Estimated by a model fitted to DFT

germanium-I, bismuth-vacancy complex
functional: ML-HSE
remark: shallow levels aren't counted
(-/0) CTL below the CBM: 0.57 eV

baddeleyite-type hafnium(IV) oxide, defect pair of niobium at the hafnium position and boron at the hafnium position
functional: estimated HSE
binding energy of the complex for B_Hf^- + Nb_Hf^+ ⇌ (B_Hf–Nb_Hf)^0 (isolated defects minus complex): 0.6 eV

c-boron nitride, defect pair of antimony at the boron position and potassium at the boron position
functional: surrogate HSE
binding energy of the complex for K_B^2- + Sb_B^0 ⇌ (K_B–Sb_B)^2- (isolated defects minus complex): 0.77 eV

3C-SiC (space group F-43m), vacancy of Si next to interstitial Cu
functional: ML-estimated HSE
remark: shallow levels aren't counted
(-/0) CTL above the VBM: 1.84 eV

α-gallium mononitride, defect pair of tantalum at the gallium position and silicon at the gallium position
functional: ML-estimated HSE
binding energy of the complex for Si_Ga^+ + Ta_Ga^2+ ⇌ (Si_Ga–Ta_Ga)^3+ (isolated defects minus complex): -0.84 eV

alpha-aluminum(III) oxide (space group R-3c), defect pair of chlorine at the oxygen position and arsenic at the oxygen position
functional: estimated HSE
binding energy of the complex for As_O^3+ + Cl_O^+ ⇌ (As_O–Cl_O)^4+ (isolated defects minus complex): -0.34 eV

rock-salt magnesium monoxide, defect pair of the carbon interstitial and scandium at the magnesium position
functional: ML-estimated HSE
remark: shallow levels aren't counted
(3+/5+) CTL above the VBM: 0.92 eV

bulk 2H-moly disulfide (space group P6_3/mmc), tantalum interstitial migration, q=+3
functional: surrogate r²SCAN
migration barrier: 1.47 eV

TiC (space group Fm-3m), vanadium migration by the vacancy mechanism, rock-salt, on C's site, paired with a vacancy of C
functional: ML-estimated r²SCAN
migration barrier: 4.24 eV

ordered zinc-blende In0.5Ga0.5As (space group P-4m2), manganese interstitial migration, q=+1
functional: estimated HSE
migration barrier: 0.47 eV

α-tin(II) oxide (space group P4/nmm), defect pair of sodium at the tin position and lutetium at the tin position
functional: ML-estimated HSE
remark: shallow levels aren't counted
(2-/-) CTL above the VBM: 0.3 eV

m-zirconium(IV) oxide, defect pair of the nitrogen interstitial and silicon at the zirconium position
functional: ML-estimated HSE
remark: shallow levels aren't counted
(2+/3+) CTL above the VBM: 1.53 eV

InGaZnO4 (space group P2/m), Sb on Ga's site next to Zr on Zn's site, an ordered alloy
functional: ML-HSE
binding energy of the complex for neutral pair from neutral constituents (isolated defects minus complex): -0.71 eV

fluorite-type nickel disilicide (space group Fm-3m), migration of the N_Si–Vac_Si pair
functional: surrogate r²SCAN
migration barrier: 1.84 eV

zinc-blende gallium monophosphide (space group F-43m), defect pair of a phosphorus vacancy defect and magnesium at the gallium position
functional: ML-HSE
binding energy of the complex for neutral pair from neutral constituents (isolated defects minus complex): 2.3 eV

diamond cubic Si (space group Fd-3m), C on Si's site next to interstitial vanadium (V, which isn't a vacancy)
functional: ML-predicted HSE
remark: shallow levels aren't counted
(0/+) CTL above the VBM: 0.79 eV

zinc-blende Si0.5Ge0.5 (space group F-43m), defect pair of palladium at the germanium position and indium at the germanium position, an ordered alloy
functional: ML-HSE
binding energy of the complex for In_Ge^- + Pd_Ge^- ⇌ (In_Ge–Pd_Ge)^2- (isolated defects minus complex): -0.08 eV

rhombohedral yttrium oxide fluoride (space group R-3m), migration of the Ba_Y–Vac_Y pair, q=-4
functional: ML-predicted r²SCAN
migration barrier: 2.99 eV

α-quartz SiO2 (space group P3221), As on O's site next to As on Si's site
functional: ML-HSE
binding energy of the complex for As_O^+ + As_Si^+ ⇌ (As_O–As_Si)^2+ (isolated defects minus complex): 0.57 eV

wurtzite aluminium nitride, defect pair of tin at the aluminum position and arsenic at the nitrogen position
functional: ML-predicted HSE
remark: shallow levels aren't counted
(3+/4+) CTL above the VBM: 0.04 eV

α-calcium difluoride, defect pair of arsenic at the fluorine position and aluminum at the calcium position
functional: surrogate HSE
binding energy of the complex for Al_Ca^+ + As_F^+ ⇌ (Al_Ca–As_F)^2+ (isolated defects minus complex): 1.16 eV

anatase TiO2 (space group I41/amd), Y on Ti's site next to interstitial Co
functional: surrogate HSE
binding energy of the complex for Fermi level at the host's own trapped hole's level (isolated defects minus complex): -0.19 eV

β-gallium sesquioxide, defect pair of nickel at the gallium position and aluminum at the gallium position
functional: ML-HSE
remark: shallow levels aren't counted
(0/+) CTL above the VBM: 1.06 eV

diamond-cubic carbon (space group Fd-3m), barium interstitial migration, q=+2
functional: ML-estimated r²SCAN
migration barrier: 2.95 eV

rutile tin(IV) oxide (space group P4_2/mnm), migration of the Be_Sn–Vac_Sn pair, q=-6
functional: ML-estimated HSE
migration barrier: 1.73 eV

HfSiO4 (space group I41/amd), C on O's site next to Sc on Hf's site
functional: surrogate HSE
binding energy of the complex for C_O^4+ + Sc_Hf^- ⇌ (C_O–Sc_Hf)^3+ (isolated defects minus complex): 2.02 eV

bixbyite diindium trioxide (space group Ia-3), defect pair of lithium at the indium position and gallium at the indium position
functional: surrogate HSE
remark: shallow levels aren't counted
(2-/-) CTL above the VBM: 1.43 eV

B4 zinc monoxide, defect pair of hafnium at the zinc position and copper at the zinc position
functional: surrogate HSE
binding energy of the complex for Cu_Zn^0 + Hf_Zn^2+ + e⁻ ⇌ (Cu_Zn–Hf_Zn)^+ (isolated defects minus complex): 0.81 eV

orthorhombic yttrium(III) fluoride (space group Pnma), migration of the S_F–Vac_F pair, q=-2
functional: ML-predicted HSE
migration barrier: 2.29 eV

beta-Si3N4 (space group P63/m), Cd on Si's site next to Ge on Si's site
functional: surrogate HSE
binding energy of the complex for Fermi energy at the valence band edge (isolated defects minus complex): 0.06 eV

bulk 2H-tungsten(IV) sulfide (space group P6_3/mmc), vanadium interstitial migration, q=+3
functional: surrogate HSE
migration barrier: 1.29 eV

hexagonal La2O3 (space group P-3m1), As on La's site next to interstitial O
functional: ML-estimated HSE
binding energy of the complex for Fermi energy at the conduction band edge (isolated defects minus complex): -0.52 eV